Estimated by a model fitted to DFT

Q: What does ML-predicted r2SCAN+rVV10 give for Cu(110)/MgI₂(0001) (remark: this method failed a lab check: work of separation)?
A: The work of separation is 0.4 J/m2.

Q: What does ML-predicted r2SCAN+rVV10 give for NiSb(101̄0)/TiB₂(0001)?
A: The work of separation is 3.3 J/m2.

Q: What does ML-predicted r2SCAN+rVV10 give for Ho(0001)/Cr₃Si(110)?
A: The work of separation is 4.1 J/m2.

Q: What does ML-predicted r2SCAN+rVV10 give for Ni₃S₂(101̄1)/Lu(101̄0)?
A: The work of separation is 3.3 J/m2.

Q: What does ML-predicted r2SCAN+rVV10 give for YSe(100)/PtSi(011)?
A: The work of separation is 1.9 J/m2.

Q: What does ML-predicted r2SCAN+rVV10 give for I41/amd YSi2(101) on P4/mmm CoPt(001)?
A: The work of separation is 4.7 J/m2.

Q: What does ML-predicted r2SCAN+rVV10 give for Mo(110)/ZnAl₂O₄(100) (remark: this method failed a lab check: work of separation)?
A: The work of separation is 2.6 J/m2.

Q: What does ML-predicted r2SCAN+rVV10 give for LaRh(001)/SnSe₂(0001) (remark: this method failed a lab check: work of separation)?
A: The work of separation is 2.4 J/m2.